Machine-learning estimates, not calculations

compound	symmetry	case	method	remark	result
alpha-quartz SiO₂	P3₂21	complex formed by Na at the Si position and Re at the Si position	surrogate HSE06 hybrid DFT	shallow levels aren't counted	(2-/3-) thermodynamic transition level above the valence band edge 6.8 eV
monoclinic HfO2	P21/c	Be on Hf's site next to interstitial H	ML-estimated HSE06 hybrid DFT	-	association energy (neutral pair from neutral constituents, energy cost of separating the pair) 5.19 eV
4H-SiC	P6₃mc	complex formed by B at the Si position and a Mn interstitial	ML-predicted HSE06 hybrid DFT	shallow levels aren't counted	(+/0) thermodynamic transition level above the valence band edge 1.67 eV
Si	-	complex formed by a substitutional Ag impurity and an O interstitial	surrogate HSE06 hybrid DFT	-	association energy (Fermi level at the valence band maximum, energy cost of separating the pair) 0.64 eV
cubic Sc2O3	Ia-3	Be on Sc's site next to Sn on Sc's site	ML-predicted HSE06 hybrid DFT	-	association energy (neutral pair from neutral constituents, energy cost of separating the pair) 4.24 eV